| crystal | space group | case | functional | surface formation energy [J/m2] |
|---|---|---|---|---|
| ThCuAl4 | Cmcm | (010) surface | ML-r2SCAN+rVV10 | 1.44 |
| VO(SeO4) | C2/c | (001) surface | ML-r²SCAN | 0.43 |
| Sc4PSeS2 | P2/m | (001) surface | ML-r²SCAN | 1.09 |
| ScCu2 | Fd-3m | (111) surface | ML-r²SCAN | 1.61 |